Neural-network predictions for known or invented materials.

compound; theory; Gibbs energy of GB segregation [eV]
Co(Tl) alloy at 600 K; ML-r2SCAN meta-GGA; -0.93
As in hcp Co at 400 K; ML-r2SCAN meta-GGA; -0.53
Cu(Ba) alloy at 450 K; ML-r2SCAN meta-GGA; -2.33
Ba in Cu at 750 K; ML-r2SCAN meta-GGA; -2.28
Ti(Ni) alloy at 400 K; ML-r2SCAN meta-GGA; -0.63
titanium in hexagonal close-packed cobalt at 900 K; ML-r2SCAN meta-GGA; -0.30
Cu(Bi) alloy at 450 K; ML-r2SCAN meta-GGA; -1.05
Ti in Ir at 750 K; ML-r2SCAN meta-GGA; -0.20
Pt(Re) alloy at 700 K; ML-r2SCAN meta-GGA; 0.00
Ba in Ir at 650 K; ML-r2SCAN meta-GGA; -2.67
B in Al at 700 K; ML-r2SCAN meta-GGA; -0.78
Al(Ga) alloy at 550 K; ML-r2SCAN meta-GGA; -0.23